A fitted model's guesses for known or invented materials (not calculations).

- Mg3Cu3Zn2 (Immm): ML-r2SCAN electronic DOS at the Fermi energy 0.250 per eV per atom
- Ba2AuZn3Ag4 (P-4m2): ML-r2SCAN electronic DOS at the Fermi energy 0.431 per eV per atom
- NaCuP3Rh5Au6 (C2): ML-r2SCAN electronic DOS at the Fermi energy 0.341 per eV per atom
- radium manganese hydride (Ra2MnH6) (Fm-3m): ML-r2SCAN electronic DOS at the Fermi energy 0.510 per eV per atom
- Ca2TiGe9 (P4/mmm): ML-r2SCAN electronic DOS at the Fermi energy 0.372 per eV per atom
- Y8CZn3Te3 (R-3m): ML-r²SCAN+rVV10 electronic DOS at the Fermi energy 0.580 per eV per atom
- Sr4Zn8Ge2Pd3Pt4 (F222): ML-r2SCAN electronic DOS at the Fermi energy 0.380 per eV per atom
- Ta-V-Rh compound Ta5V4Rh2 (C2/m): ML-r2SCAN electronic DOS at the Fermi energy 0.641 per eV per atom
- Ti4Mn2SnPtAu2 (P63/mmc): ML-r2SCAN electronic DOS at the Fermi energy 0.636 per eV per atom
- Ca2Pd4AuGe3 (P-4m2): ML-r2SCAN electronic DOS at the Fermi energy 0.484 per eV per atom
- Ho-Al compound Ho5Al4 (P63/mcm): ML-r2SCAN electronic DOS at the Fermi energy 0.72 per eV per atom
- zirconium platinum aluminum carbide (Zr4PtAlC2) (P-6m2): ML-r2SCAN electronic DOS at the Fermi energy 0.521 per eV per atom
- Nb-Ni-Ru-Cu compound NbNiRuCu (Pmmm): ML-r2SCAN electronic DOS at the Fermi energy 0.242 per eV per atom
- Ba-Ru-Zn compound BaRuZn3 (Imma): ML-r2SCAN electronic DOS at the Fermi energy 0.372 per eV per atom
- vanadium molybdenum arsenide (VMo9As8) (P4/m): ML-r2SCAN electronic DOS at the Fermi energy 0.429 per eV per atom
- ZrOPt (Imma): ML-r2SCAN electronic DOS at the Fermi energy 0.334 per eV per atom